Surrogate-model predictions for known or invented materials (not simulated directly)

C12K13NO3RuSi in P-1 / ML-r²SCAN + SOC / conduction-band spin-splitting coefficient α: 0.0000 eV Å
Mg3GaN3 in P63/m / ML-r²SCAN + SOC / conduction-band spin-splitting coefficient α: 0.0000 eV Å
NaSrCuBr4 in I-4 / ML-r²SCAN + SOC / conduction-band spin-splitting coefficient α: 0.0627 eV Å
RaAu2S2 in I41/amd / ML-r²SCAN + SOC / conduction-band spin-splitting coefficient α: 0.0000 eV Å
LiRaPO4 in P31c / ML-r²SCAN + SOC / conduction-band spin-splitting coefficient α: 0.0552 eV Å
C15H12F4O in P-1 / ML-r²SCAN + SOC / conduction-band spin-splitting coefficient α: 0.0000 eV Å
C8H3BrS4Zn in P21/c / ML-r²SCAN + SOC / conduction-band spin-splitting coefficient α: 0.0000 eV Å
K3AcAu2S6 in C2/m / ML-r²SCAN + SOC / conduction-band spin-splitting coefficient α: 0.0000 eV Å
Sb3S4F in P21/c / ML-r²SCAN + SOC / conduction-band spin-splitting coefficient α: 0.0000 eV Å
C16H11FCl2O2 in P-1 / ML-r²SCAN + SOC / conduction-band spin-splitting coefficient α: 0.0000 eV Å
Mg3NiBiF11 in P212121 / ML-r²SCAN + SOC / conduction-band spin-splitting coefficient α: 0.2120 eV Å
Sn2ZrS6 in C2/m / ML-r²SCAN + SOC / conduction-band spin-splitting coefficient α: 0.0000 eV Å